Predictions of a model fitted to DFT for real and hypothetical materials.

Ba4RhSbO8 (Cmmm) | ML-r2SCAN shifted to the HSE06 gap | refractive index at 589 nm (along c): 2.2
AuIrS2 (R-3m) | ML-r2SCAN shifted to the HSE06 gap | refractive index at 589 nm (along c): 3.8
CeSbTe3 (Cmcm) | ML-r2SCAN+rVV10 shifted to the HSE06 gap | refractive index at 589 nm (along c): 4.5
NaInGaPdF10 (P31) | ML-r2SCAN shifted to the HSE06 gap | refractive index at 589 nm (along c): 1.6
Li2TlAlS4 (I-4) | ML-r2SCAN+rVV10 shifted to the HSE06 gap | refractive index at 589 nm (along c): 2.4
Ca2GeP2 (P4/mmm) | ML-r2SCAN shifted to the HSE06 gap | refractive index at 589 nm (along c): 3.7
Mg2ZrSnO6 (R3) | ML-r2SCAN shifted to the HSE06 gap | refractive index at 589 nm (along c): 1.9
Fr3Ag2PdF9 (P-3m1) | ML-r2SCAN shifted to the HSE06 gap | refractive index at 589 nm (along c): 1.9
RbSrSbCl6 (P312) | ML-r2SCAN+rVV10 shifted to the HSE06 gap | refractive index at 589 nm (along c): 1.8
CaYbBr4 (Cmmm) | ML-r2SCAN+rVV10 shifted to the HSE06 gap | refractive index at 589 nm (along c): 1.8
Ba2PtH4 (Pmmn) | ML-r2SCAN shifted to the HSE06 gap+SOC | refractive index at 589 nm (along c): 3.0
Fr2ZrSeS2 (Cmcm) | ML-r2SCAN+rVV10 shifted to the HSE06 gap | refractive index at 589 nm (along c): 2.5
BaTi(PO4)2 (P21/m) | ML-r2SCAN+U shifted to the HSE06 gap | refractive index at 589 nm (along c): 1.8
GeCuO2S (P4mm) | ML-r2SCAN shifted to the HSE06 gap | refractive index at 589 nm (along c): 2.2
FrMn2Cd2SnO6F3 (P-3m1) | ML-r2SCAN shifted to the HSE06 gap | refractive index at 589 nm (along c): 1.9
KLi2I4Br2 (Cc) | ML-r2SCAN+rVV10 shifted to the HSE06 gap | refractive index at 589 nm (along c): 3.0